Machine-learning estimates for possibly hypothetical materials (not calculations).

crystal	symmetry	case	theory	solution enthalpy referenced to the pure solute element [eV]
Re	P63/mmc	dilute Sb solute	ML-r²SCAN	1.67
Ti	R-3m	dilute La solute	ML-r2SCAN+rVV10	1.71
germanium (Ge)	I4₁/amd	isolated Al solute atom	ML-r²SCAN	0.12
magnesium metal (Mg)	Fm-3m	isolated Si solute atom	ML-r²SCAN	0.09